Machine-learning estimates, not calculations

monoclinic HfO2 (P2_1/c), selenium–zirconium complex (Se_O–Zr_Hf) by ML-HSE06 → binding energy for (Se_O–Zr_Hf)^6+ from Se_O^6+ + Zr_Hf^0 (energy cost of separating the pair) -0.06 eV